<!-- Sr0.7028Ca0.3012Mg0.982Fe0.011Ni0.003C2O6 ML-estimated thermal conductivity: 2.88 W/mK -->
Caption: HfMoNb unit cell. ML-estimated shear modulus: 54 GPa.
One useful number: Mn0.703Ru0.1729Fe0.0741Cu0.05 has an ML-estimated Debye temperature θ_D of 417 K.
# ML-estimated lattice constant of P6/mmm YAl0.26Ga1.74: 4.34 ångströms